Properties predicted by machine learning for known or invented materials:

[ML-r2SCAN+rVV10] monoclinic Ag2CdSnTeSe3 (space group #8): hole effective mass m_h* = 0.55 mₑ
[ML-r2SCAN+rVV10] ZnGa2O4(100) covered by rock-salt NbN(100) (remark: this method failed a lab check): ideal work of separation (W_sep) = 2.39 J/m^2
[ML-HSE06 + SOC] junction between Al0.9375In0.0625P and Ga0.5625Al0.4375As, (110) orientation, at the in-plane lattice constant of GaAs (remark: this method failed a lab check): E_v(In0.0625Al0.9375P) - E_v(Al0.4375Ga0.5625As) = -0.65 eV
[ML-r2SCAN meta-GGA] DyCuBi (space group F-43m): bulk modulus K = 74 GPa
[ML-r2SCAN meta-GGA] triclinic Rb3YTl2Te6 (space group #2): m_e* = 0.46 mₑ
[ML-r2SCAN meta-GGA] cubic HfB (space group #221): room-temperature resistivity = 15.6 uOhm cm
[ML-r2SCAN meta-GGA] monoclinic AgVTeO5 (space group #14): hole effective mass m_h* = 5.5 mₑ
[ML-DD-RSH-CAM with spin-orbit coupling] tetragonal La(PO2)(PO3)4 (space group #82): estimated band gap = 10.71 eV